Surrogate-model predictions

According to estimated r²SCAN+rVV10, Fm-3m Pt(110) on P4mm BaTiO3(100) (remark: this method failed a lab check: work of separation) has an ideal work of separation (W_sep) of 1.82 J/m².
At the estimated r²SCAN+rVV10 level, Na2PtO2(011) with a TaB2(0001) overlayer (remark: this method failed a lab check: work of separation) shows an ideal work of separation (W_sep) of 0.98 J/m².